film of crystalline Ru3La on a-Al2O3, with 4.5 interfacial O atoms per nm² | ML-r2SCAN (remark: a learned potential made the glass) | unrelaxed work of separation: 2.58 J m-2
film of Ta3Ru on a-HfO2 | ML-r2SCAN (remark: a learned potential made the glass) | unrelaxed work of separation: 3.29 J m-2
crystalline PtYN2 on amorphous Al2O3 | ML-r2SCAN (remark: a learned potential made the glass) | unrelaxed work of separation: 1.98 J m-2
film of crystalline IrZn on a-ZrO2 | ML-r2SCAN (remark: a learned potential made the glass) | unrelaxed work of separation: 1.58 J m-2
film of crystalline PtTa on a-Al2O3 | ML-r2SCAN (remark: a learned potential made the glass) | unrelaxed work of separation: 3.06 J m-2
TaN on amorphous ZrO2 with 4.5 O/nm² between them | ML-r2SCAN (remark: a learned potential made the glass) | unrelaxed work of separation: 4.71 J m-2
film of crystalline V3Pt on a-ZrO2 | ML-r2SCAN (remark: a learned potential made the glass) | unrelaxed work of separation: 3.78 J m-2
film of Y3Co on a-HfSiO4 | ML-r2SCAN (remark: a learned potential made the glass) | unrelaxed work of separation: 2.94 J m-2
film of Ir3Cu on a-ZrO2, with 7 interfacial O atoms per nm² | ML-r2SCAN (remark: a learned potential made the glass) | unrelaxed work of separation: 2.17 J m-2
film of Co3Ba on a-Al2O3, with 7 interfacial O atoms per nm² | ML-r2SCAN (remark: a learned potential made the glass) | unrelaxed work of separation: 1.95 J m-2
largely disordered Hf3Cu on amorphous HfSiO4 | ML-r2SCAN (remark: a learned potential made the glass) | unrelaxed work of separation: 3.26 J m-2
film of HfFe on a-ZrO2 | ML-r2SCAN (remark: a learned potential made the glass) | unrelaxed work of separation: 3.93 J m-2